A fitted model's guesses for real and hypothetical materials:

melt-quenched amorphous Sb0.22Te0.22Se0.56 by ML-r2SCAN+rVV10 (remark: a learned potential made the glass) → formation energy per atom -0.05 eV per atom
melt-quenched amorphous Mg0.55Pb0.45O by ML-r2SCAN+rVV10 (remark: a learned potential made the glass) → formation energy per atom -2.07 eV per atom